Predictions of a model fitted to DFT for real and hypothetical materials (not simulated directly)

ML-r2SCAN meta-GGA predicts that Nb in hcp Co at 700 K has an intergranular segregation free energy of -0.49 eV. ML-r2SCAN meta-GGA gives the (100) surface of CaZrF6 (Fm-3m) (from the bulk band edges) an ionization energy of 10.37 eV. ML-r2SCAN meta-GGA predicts that a (113)-oriented surface of Ag5PdLa (P4/mmm) has a γ_surf of 0.94 J m⁻². ML-r2SCAN+rVV10 predicts that a (103)-oriented surface of Zn2SrP2 (I4/mmm) (from the bulk band edges) has an ionization energy of 3.87 eV.